Properties predicted by machine learning for real and hypothetical materials.

Compound; Symmetry; Method; Result
Rb4Gd4Be3ZnTe3Se9; No. 4; ML-HSE; high-frequency dielectric constant ε_∞ 5.30
TlGa12B3N16; P3m1; ML-HSE; high-frequency dielectric constant ε_∞ 5.36
barium beryllium nitride (BaBe5N4); No. 82; ML-r²SCAN; ε_∞ (r2SCAN) 5.19
cadmium aluminum chromium sulfide (CdAlCr4S8); No. 44; ML-r2SCAN and HSE06; high-frequency dielectric constant ε_∞ 7.31
rubidium erbium oxide (RbErO2); No. 122; ML-PBE0; high-frequency dielectric constant ε_∞ 2.75
Mg4Zn5Cu6Ge5S20; No. 2; ML-r²SCAN; high-frequency dielectric constant ε_∞ 6.72
BaSr2Ca6Zn3As8; No. 36; ML-r²SCAN; ε_∞ (r2SCAN) 8.9
ordered InSb0.5P0.5; No. 61; ML-HSE; high-frequency dielectric constant ε_∞ 11.8
ordered Sr2.5Ca0.5CuNiF10; No. 2; ML-r2SCAN and HSE06; high-frequency dielectric constant ε_∞ 2.22
Sr3CoSb2O9; No. 194; ML-HSE; high-frequency dielectric constant ε_∞ 3.63
LaSeCl; No. 194; ML-r²SCAN; high-frequency dielectric constant ε_∞ 5.41
sodium silver bromide (NaAgBr4); No. 14; ML-r²SCAN; ε_∞ (r2SCAN) 6.64
vanadomalayaite (CaVSiO5); -; ML-HSE; high-frequency dielectric constant ε_∞ 4.16
Li5Cd2AlP4; I-42m; ML-r²SCAN; ε_∞ (r2SCAN) 7.79
Ba3Tl6H8O4; I4/m; ML-r2SCAN and HSE06; high-frequency dielectric constant ε_∞ 6.12
Th15SiO32; No. 1; ML-r²SCAN; ε_∞ (r2SCAN) 4.32
MgCN2; No. 166; ML-r²SCAN; ε_∞ (r2SCAN) 3.20
BeGeO3; No. 72; ML-r²SCAN; ε_∞ (r2SCAN) 2.91
Zn2TeO4; No. 227; ML-HSE; high-frequency dielectric constant ε_∞ 4.46
potassium zinc telluride (K2Zn3Te4); No. 1; ML-r²SCAN; high-frequency dielectric constant ε_∞ 5.85
FeP2O7; No. 84; ML-HSE06, on the structure from r2SCAN+U; high-frequency dielectric constant ε_∞ 3.79
MgZn2TeO6; No. 176; ML-r²SCAN; ε_∞ (r2SCAN) 3.56
MgMnGeO4; No. 62; ML-HSE; high-frequency dielectric constant ε_∞ 3.18
K2BaLiW2O9; No. 12; ML-HSE; high-frequency dielectric constant ε_∞ 3.60